Machine-learning estimates, not calculations

At the surrogate r²SCAN+rVV10 level, a film of D0a Cu₃Al(021) on tetragonal actinium oxybromide (001) (remark: this method failed a lab check: work of separation) shows an ideal work of separation of 0.3 J m⁻².
According to surrogate r²SCAN+rVV10, a film of monoclinic scandium niobate (010) on hafnium oxide (010) [Pbca] has an ideal work of separation of 2.9 J m⁻².
At the surrogate r²SCAN+rVV10 level, the sodium tantalate (010)–ruthenium aluminide (110) interface (remark: this method failed a lab check: a work of adhesion's change between two substrates) shows an ideal work of separation of 0.8 J m⁻².
According to surrogate r²SCAN+rVV10, a film of orthorhombic AgCu₂PS₄(110) on orthorhombic strontium carbonate (001) has an ideal work of separation of 0.4 J m⁻².